Estimates, from a fitted model

Worth remembering: Sc(AgSe)$_{3}$ has an ML-estimated band gap of 0.18 electron volts.

Cs$_{0.36}$Rb$_{0.64}$SnI$_{3}$ (#62)'s ML-estimated energy gap is 1.8 electronvolts.